Estimates, from a fitted model

# ML-estimated C_44 [GPa]
Au4 Ni1 = 54
Br3 Dy5 Hf2 O10 = 36.8
Mo1 Ta1 V1 (Im-3m, no. 229) = 56
I1 Pt1 = 14.2
Al5Sb3 = 25.2
V0.9Cr0.1B2 = 220
As4 Ta9 = 94
B2 C1 Co2 Nd1 = 57
Cu3 Si1 = 63
Ba3 Sb1 (Pm-3n, no. 223) = 10.7
B2 Ti3 (P4/mbm, no. 127) = 161
Pd0.82Cl0.18 = 44.5
Ti0.1Zr0.9 = 34.4
EuTi0.82Nb0.18O3 = 99
Co8Ni36Sb5 = 82
Pb0.99Sn0.01 = 15.4
Xe0.4Ni0.6 = 20.4
Ga2 Pb1 = 18.4
NdCoIrO5 = 60
Nb1.7Mn1.3 = 72
B3 Br9 I1 Li1 = 4.49
Pt0.95Pd0.05 = 80
Co1 Cu1 F9 Li1 Sr2 = 27.8
RbMnI3 = 3.43